A fitted model's guesses for possibly hypothetical materials:

With ML-r²SCAN, we obtain for Ag$_{2}$Sc$_{2}$Se$_{3}$S (space group C2, monoclinic) a VB1–VB2 splitting of 0.224 eV.